Calculated results with some random noise added

Formula  Space group  System  Theory  Remark  Result
β-trisilicon tetranitride  -  carbon–carbon complex (C_N–C_N)  approximate HSE06 hybrid DFT  -  E(−2/0) - E_VBM 3.14 eV
α-quartz SiO2  P3221  C on O's site next to Ge on Si's site  approximate HSE06 hybrid DFT  C_O–Ge_Si can rearrange into a lower defect  binding energy Eb (neutral defects, positive means attraction) 0.22 eV
indium monophosphide  -  antisite phosphorus on the indium sublattice  approximate HSE06 hybrid DFT  -  E(0/+1) - E_VBM 1.4 eV
hafnium(IV) oxide  Pca2_1, No. 29  strontium–fluorine complex (Sr_Hf–F_O)  approximate HSE06 hybrid DFT  -  binding energy Eb (Fermi level at the conduction band minimum, positive means attraction) 0.55 eV
monoclinic ZrO2  P21/c  C on O's site next to Ca on Zr's site  approximate HSE06 hybrid DFT  C_O(+6) may not be converged  binding energy Eb ((C_O-Ca_Zr)^+4 formed from C_O^+6 + Ca_Zr^-2, positive means attraction) 2.96 eV
4H-carborundum  -  diffusion of the Al_Si-V_Si complex, doubly negative, unpaired electrons: 3  approximate r2SCAN meta-GGA  The lowest form has the vacancy as far from the guest as the definition allows, so they may repel, and be kept together only by the definition; If the spin changes on the way, to 1 unpaired electrons, the barrier in r2SCAN could be as low as 3.64 eV  migration energy in the (0 0 1) plane 3.94 eV
beta-gallium sesquioxide  C2/m, No. 12  zirconium–carbon complex (Zr_Ga–C_O)  approximate HSE06 hybrid DFT  -  binding energy Eb ((C_O-Zr_Ga)^-1 formed from C_O^-2 + Zr_Ga^+1, positive means attraction) 0.72 eV
hafnium zirconate  Pc, No. 7  strontium–scandium complex (Sr_Hf–Sc_Hf), long-range-ordered alloy  approximate HSE06 hybrid DFT  -  binding energy Eb (Fermi level at the conduction band minimum, positive means attraction) -0.12 eV
TiO2  I41/amd  Co migration by the interstitial mechanism, anatase, charge +3, unpaired electrons: 2  approximate r2SCAN meta-GGA  -  barrier to long-range migration in three dimensions 0.66 eV
aluminium nitride  -  beryllium–boron complex (Be_Al–B_Al)  approximate HSE06 hybrid DFT  the host may rearrange around B_Al–Be_Al(+1)  binding energy Eb ((B_Al-Be_Al)^+1 formed from B_Al^+1 + Be_Al^0, positive means attraction) 0.15 eV
CuAu-I ordered InGaAs2  -  vacancy–tellurium complex (V_Ga–Te_As), long-range-ordered alloy  approximate HSE06 hybrid DFT  v_Ga can rearrange into a lower defect  binding energy Eb (Fermi level at the valence band maximum, positive means attraction) 0.74 eV
C  Fd-3m  Mg on C's site next to interstitial C  approximate HSE06 hybrid DFT  Mg_C–C_i(+1) has rearranged away from the named sites  binding energy Eb ((Mg_C-C_i)^+1 formed from Mg_C^+1 + C_i^0, positive means attraction) 6.6 eV
c-boron nitride  -  nitrogen monovacancy  approximate HSE06 hybrid DFT  v_N(-3) can rearrange into a lower defect; v_N(-3) has rearranged away from the named sites; v_N can rearrange into a lower defect; at or just beyond a band edge in HSE06  E(−3/−1) - E_VBM 5.99 eV
indium gallium zinc oxide  P2/m, No. 10  oxygen–indium divacancy (V_O–V_In), long-range-ordered alloy  approximate HSE06 hybrid DFT  -  binding energy Eb ((V_In-V_O)^0 formed from V_In^-2 + V_O^+2, positive means attraction) 2.13 eV
zircon-type ZrSiO4  -  vacancy–fluorine complex (V_O–F_O)  approximate HSE06 hybrid DFT  -  E_CBM - E(−1/+1) 0.73 eV
alpha-quartz GeO2  P3121  P on Ge's site next to a vacancy of O  approximate HSE06 hybrid DFT  the host may rearrange around P_Ge(-1)  binding energy Eb ((P_Ge-V_O)^-1 formed from P_Ge^-1 + V_O^0, positive means attraction) -0.15 eV
c-diindium trioxide  -  hydrogen–germanium complex (H_i–Ge_In)  approximate HSE06 hybrid DFT  -  binding energy Eb ((Ge_In-H_i)^+2 formed from Ge_In^+1 + H_i^+1, positive means attraction) -0.17 eV
tetragonal strontium titanium trioxide  I4/mcm, No. 140  scandium–scandium complex (Sc_Ti–Sc_Ti)  approximate HSE06 hybrid DFT  sensitive to the host's soft mode; the perfect host can distort, which the reference lacks  binding energy Eb (Fermi level in the middle of the gap, positive means attraction) 0.04 eV
BeO  P63mc  In migration by the vacancy mechanism, wurtzite, on Be's site, paired with a vacancy of Be, charge -1  approximate HSE06 hybrid DFT  -  migration energy in the (0 0 1) plane 2.44 eV
sinoite (disilicon dinitride oxide)  -  vacancy–fluorine complex (V_O–F_O)  approximate HSE06 hybrid DFT  the host may rearrange around F_O(0)  binding energy Eb (neutral defects, positive means attraction) -0.4 eV
bixbyite scandium sesquioxide  -  diffusion of interstitial vanadium, doubly positive, unpaired electrons: 3  approximate r2SCAN meta-GGA  -  barrier to long-range migration in three dimensions 2.32 eV
gallium mononitride  -  lithium–germanium complex (Li_Ga–Ge_Ga)  approximate HSE06 hybrid DFT  -  binding energy Eb ((Ge_Ga-Li_Ga)^+1 formed from Ge_Ga^+1 + Li_Ga^0, positive means attraction) 0.45 eV
elemental silicon  -  diffusion of the In_Si-V_Si complex, singly negative  approximate HSE06 hybrid DFT  In r2SCAN, at the lowest form, the triplet lies only +0.02 eV from the closed shell before it relaxes, and it has a path only in the smaller cell  barrier to long-range migration in three dimensions 1.99 eV
bixbyite yttrium sesquioxide  -  diffusion of the S_O-V_O complex, net charge 0  approximate r2SCAN meta-GGA  At the highest saddle the closed shell isn't the lowest electronic state  barrier to long-range migration in three dimensions 2.16 eV
zircon-type hafnium(IV) silicate  -  yttrium–phosphorus complex (Y_Hf–P_Si)  approximate HSE06 hybrid DFT  -  binding energy Eb ((P_Si-Y_Hf)^+1 formed from P_Si^+1 + Y_Hf^0, positive means attraction) 0.14 eV
MgO  Fm-3m  Na on Mg's site next to Ti on Mg's site  approximate HSE06 hybrid DFT  -  binding energy Eb ((Na_Mg-Ti_Mg)^-1 formed from Na_Mg^-1 + Ti_Mg^0, positive means attraction) -0.4 eV
2H-moly disulfide  P6_3/mmc, No. 194  tungsten–oxygen complex (W_Mo–O_S)  approximate HSE06 hybrid DFT  -  binding energy Eb (neutral defects, positive means attraction) 0.32 eV
rhombohedral yttrium oxide fluoride  -  diffusion of interstitial titanium, doubly positive, unpaired electrons: 2  approximate r2SCAN meta-GGA  1 of the search's elastic bands or relaxations gave no result, which could hide a lower path; r2SCAN's barrier changed by +0.44 eV from the smaller supercell to the larger, so it may not be converged in the cell's size; In r2SCAN the search met a form with two or more host atoms on other elements' sites, 3.8 eV under the path's top  migration energy in the (0 0 1) plane 4.05 eV
ZnO  P63mc  Ti migration by the vacancy mechanism, wurtzite, on Zn's site, paired with a vacancy of Zn, charge 0  approximate HSE06 hybrid DFT  -  migration energy in the (0 0 1) plane 1.08 eV
rutile tin(IV) oxide  P4_2/mnm, No. 136  zinc–tantalum complex (Zn_Sn–Ta_Sn)  approximate HSE06 hybrid DFT  -  E(−1/0) - E_VBM 0.72 eV
germanium  -  diffusion of interstitial palladium, net charge 0  approximate HSE06 hybrid DFT  -  barrier to long-range migration in three dimensions 0.12 eV
zinc-blende GaAs  F-43m  B on Ga's site next to interstitial Li  approximate HSE06 hybrid DFT  -  binding energy Eb (Fermi level at the valence band maximum, positive means attraction) 0.14 eV